compound & space group & method & remark & predicted band gap [eV] \\
\hline
YCuCaTe$_3$ & Cmcm & ML-HSE06 & - & 1.15 \\
N$_{18}$H$_{18}$Cl$_2$O & P-1 & ML-HSE06 & - & 5.36 \\
MnVSbO$_6$ & P-31c & ML-HSE06 & - & 1.59 \\
sodium bismuth tungstate & I-4 & ML-HSE06 & - & 4.36 \\
Tl$_4$Bi$_{10}$Sb$_{10}$Te$_{15}$Pb$_6$ & Pm & ML-HSE06 & - & 0.32 \\
PtPdSeS$_3$ & C2/m & ML-HSE06 & - & 1.01 \\
In$_6$Te$_3$S$_2$ & P2$_1$/m & ML-G0W0 with spin-orbit coupling & - & 0.51 \\
Ti$_2$NdLaO$_7$ & Imma & ML-HSE06 & 4f levels left out & 4.17 \\
Y2InAg2SbSe6 & Cc & ML-HSE06 & - & 1.27 \\
W$_3$IrLa$_9$RbO$_{24}$ & I4/m & ML-G0W0 with spin-orbit coupling & - & 2.06 \\
Ag(C$_2$H$_6$N$_2$S)(CN) & P-1 & ML-HSE06 & - & 4.41 \\
Cr$_4$InAgTe$_8$ & F-43m & ML-HSE06 & - & 0.10 \\
Na$_4$MgSi$_2$HgTe$_8$ & Cmm2 & ML-HSE06 & - & 1.87 \\
Sr7Sn(BO3)6 & R-3 & ML-HSE06 & - & 5.62 \\
PuHgCs$_2$O$_6$ & C2/m & ML-HSE06 & - & 2.36 \\
CuYbSb & P6$_3$/mmc & ML-HSE06 & - & 0.00 \\
ScBO3 & P21 & ML-evGW0 & - & 7.70 \\
V5FeO4 & R3m & ML-HSE06 & - & 0.00 \\
HfSrBaS$_4$ & I4mm & ML-HSE06 & - & 1.54 \\
SnRaTeO$_6$ & P312 & ML-HSE06 & - & 4.42 \\
PbZn$_2$ & Fd-3m & ML-HSE06 & - & 0.00 \\
MgPa$_2$Ca$_3$P$_6$ & C2/m & ML-HSE06 & - & 1.41 \\
V2IBr3 & C2/m & ML-HSE06 & - & 3.79 \\
Bi$_4$YIn$_3$ & P-43m & ML-HSE06 & - & 0.00 \\